A fitted model's guesses for materials that may not exist (not calculations)

At the ML-r2SCAN+rVV10 level, AuVTe4 [C2/m] shows an absorptive part ε2 of the complex permittivity for 633 nm light of 18.8.

According to ML-DFT (r2SCAN), Sc8GeAs3Se3 [R-3m] has an absorptive part ε2 of the complex permittivity for 633 nm light of 8.5.

According to ML-DFT (r2SCAN), ThMgAuIn [R3] has an absorptive part ε2 of the complex permittivity for 633 nm light of 24.3.

At the ML-DFT (r2SCAN) level, TiBiS2 [C2/c] shows an absorptive part ε2 of the complex permittivity for 633 nm light of 10.1.

According to ML-DFT (r2SCAN), ZrAu4AlZn2 [R-3m] has an absorptive part ε2 of the complex permittivity for 633 nm light of 19.3.

According to ML-DFT (r2SCAN), La2ScGeBi [I4/mmm] has an absorptive part ε2 of the complex permittivity for 633 nm light of 13.7.

At the ML-DFT (r2SCAN) level, Ba2PdAl3Sn4 [P-4m2] shows an absorptive part ε2 of the complex permittivity for 633 nm light of 23.2.

At the ML-r2SCAN+rVV10 level, Y2U2Se9 [Pmma] shows an absorptive part ε2 of the complex permittivity for 633 nm light of 6.1.

At the ML-DFT (r2SCAN) level, Ca2MgRh4Sn3 [P-4m2] shows an absorptive part ε2 of the complex permittivity for 633 nm light of 15.7.

At the ML-r2SCAN+rVV10 level, SrScLa2S4 [P2/m] shows an absorptive part ε2 of the complex permittivity for 633 nm light of 2.3.

According to ML-DFT (r2SCAN), Co4Zn3Ga [I4/mmm] has an absorptive part ε2 of the complex permittivity for 633 nm light of 18.0.

At the ML-DFT (r2SCAN) level, Hf2Au5As [Pbam] shows an absorptive part ε2 of the complex permittivity for 633 nm light of 20.6.

According to ML-DFT (r2SCAN), Pt2CuZn7 [P3m1] has an absorptive part ε2 of the complex permittivity for 633 nm light of 9.5.

According to ML-DFT (r2SCAN), Y7C2Sb3 [P-42c] has an absorptive part ε2 of the complex permittivity for 633 nm light of 7.4.

According to ML-DFT (r2SCAN), Hf2BiSc [R3m] has an absorptive part ε2 of the complex permittivity for 633 nm light of 20.1.

At the ML-DFT (r2SCAN) level, ScRuAuIn [F-43m] shows an absorptive part ε2 of the complex permittivity for 633 nm light of 14.0.